- Pd impurity in Ti at T = 900 K: ML-r2SCAN free energy of grain boundary segregation -0.32 eV
- Ga impurity in Cu at T = 850 K: ML-r2SCAN free energy of grain boundary segregation -0.22 eV
- W impurity in Pt at T = 550 K: ML-r2SCAN free energy of grain boundary segregation -0.04 eV
- Hf impurity in Co at T = 600 K: ML-r2SCAN free energy of grain boundary segregation -0.77 eV
- Br impurity in Cu at T = 800 K: ML-r2SCAN free energy of grain boundary segregation -1.10 eV
- La in Al at 900 K: ML-r2SCAN free energy of grain boundary segregation -1.78 eV
- Zn impurity in Ni at T = 850 K: ML-r2SCAN free energy of grain boundary segregation -0.17 eV
- Te impurity in Ti at T = 750 K: ML-r2SCAN free energy of grain boundary segregation -0.44 eV
- Ca impurity in Pd at T = 600 K: ML-r2SCAN free energy of grain boundary segregation -0.56 eV
- Na impurity in Ti at T = 600 K: ML-r2SCAN free energy of grain boundary segregation -0.27 eV
- Zr in hcp Co at 800 K: ML-r2SCAN free energy of grain boundary segregation -0.88 eV
- P impurity in Cu at T = 700 K: ML-r2SCAN free energy of grain boundary segregation -0.85 eV
- Tc impurity in Al at T = 750 K: ML-r2SCAN free energy of grain boundary segregation -0.27 eV
- Ga impurity in Cu at T = 700 K: ML-r2SCAN free energy of grain boundary segregation -0.22 eV
- Zr impurity in Al at T = 750 K: ML-r2SCAN free energy of grain boundary segregation -0.43 eV
- N impurity in Mo at T = 600 K: ML-r2SCAN free energy of grain boundary segregation -2.15 eV